- Sr₅Si₃ (I4/mcm), (101) surface: ML-r²SCAN γ_surf 0.66 J/m²
- BaTlV₃F₁₆ (P2₁), (001) surface: ML-r²SCAN+rVV10 ionization energy 7.66 eV
- BiInO₃/LaSc₀.₂₅Y₀.₇₅O₃ heterostructure, (001) orientation, at the in-plane lattice constant of Sr₀.₅Pb₀.₅ZrO₃: an ML model of a dielectric-dependent hybrid+SOC (remark: this method failed a lab check) valence band discontinuity ΔEv (positive if higher in BiInO₃) 0.77 eV
- Sc₅Mg₂ (I4/mmm): ML-r²SCAN bulk modulus B 51.5 GPa